| compound | symmetry | system | method | remark | result |
|---|---|---|---|---|---|
| SrSnO3 | P4mm | Cl on O's site | an ML model of the study of a defect (r²SCAN, against HSE06's band edges) | further charges may be stable | mid-gap defect formation energy in the most favourable chemical-potential limit 1.40 eV |
| β-AlGaO3/β-Al1.5In0.5O3 on β-AlIn0.25Ga0.75O3(−201) | - | - | an ML model of a dielectric-dependent hybrid with spin–orbit coupling | this method failed a lab check | VBO (β-AlGaO$_{3}$ relative to β-Al$_{1.5}$In$_{0.5}$O$_{3}$) -0.16 eV |
| K4BaI6 | R-3c | (10-11) surface | ML-r²SCAN+rVV10 | - | surface energy γ 0.23 J/m² |
| Cr$_{8}$Zr$_{3}$HfSi$_{10}$ | C2/m, No. 12 | Cr–Hf exchange defect, charge: 0 | ML-r²SCAN | - | site-exchange energy for two neighboring atoms 1.49 eV |
| Zn$_{3}$CaSiN$_{4}$ | I4$_{1}$/a, No. 88 | cerium incorporated on the zinc sublattice | ML-r²SCAN with HSE06 band edges | further charges may be stable | trap level E$_{t}$ − E$_{v}$ (0/1-) 3.10 eV |
| Ca2CdSb2O8 | I41/a | - | ML-r²SCAN | - | CBM effective mass 0.37 m0 |
| amorphous Si66Y27Ta7 oxide | - | - | an ML model of a learned potential | - | ρ 3.40 g/cc |
| YGa6 on InAs(001) | - | - | ML-r²SCAN with HSE06 band edges | this method failed a lab check | n-type barrier height -0.58 eV |
| Au(001) deposited on rock salt-type BaO(001) | - | - | ML-r²SCAN+rVV10 with HSE06 band edges | - | n-type barrier height 2.30 eV |
| a-As–Sb–Se (7 at.% As, 11 at.% Sb and 82 at.% Se) | - | - | ML-r²SCAN+D3 | a learned potential made the glass | formation energy 0.02 eV per atom |
| AgTiS$_{2}$O$_{8}$ | C2/m, No. 12 | - | ML-r²SCAN | - | CBM effective mass 9.7 m0 |
| Pb$_{3}$P$_{4}$O$_{13}$ | P1, No. 1 | - | ML-GGA-PBEsol | - | G 23.9 GPa |